tetragonal GaAgSiS4 [I-4], Al_Ga center, in the growth that favours it most by ML-r2SCAN with HSE06 band edges (remark: further charges may be stable) → defect formation enthalpy with the Fermi energy at midgap 0.0 eV
a-Se33Ge32Te23Si12 by an ML model of a learned potential → ρ_mass 4.5 g/cc
orthorhombic RhLaSb2 [Cmcm] by ML-DFT (r2SCAN) → G-modulus 33 GPa
orthorhombic SnCoNi [Cmcm] by ML-DFT (r2SCAN) → G-modulus 60 GPa
triclinic Fe2C2O4·8H2O [P-1] by ML-hybrid DFT (HSE06) → predicted bandgap energy 3.8 eV
hexagonal ZrB2 (11-20) on cubic SnTe (111) by ML-r2SCAN+rVV10 (remark: this method failed a lab check) → ideal work of separation 1.9 J/m^2
tetragonal ReU3SiO13 [P4/mmm] by ML-r2SCAN+rVV10 → formation energy per atom -2.9 eV atom⁻¹
tetragonal cadmium tin diarsenide [I-42d], Nd_Cd center by ML-r2SCAN with HSE06 band edges (remark: further charges may be stable; 4f levels left out) → (+/0) thermodynamic transition level above the valence band edge 0.3 eV